Predictions of a model fitted to DFT for possibly hypothetical materials (not first-principles results):

[ML-r²SCAN with HSE06 band edges] P2Pd3S8 (space group P-3m1, trigonal), P_Pd, defect formation energy minimized over growth conditions (remark: further charges may be stable): formation energy with Fermi level in mid gap = 1.46 eV
[ML-r2SCAN meta-GGA] AlK3O8V2 (space group P-3m1, trigonal), Vac_O×, at the O-rich extreme: formation energy = 5.19 eV
[ML-HSE06 hybrid DFT] GaS5Y7 (space group Cmcm, orthorhombic): estimated band gap = 0.00 eV
[ML-r2SCAN meta-GGA] Co11Pd12Sn5Y4 (space group Cm, monoclinic): bulk modulus = 134 GPa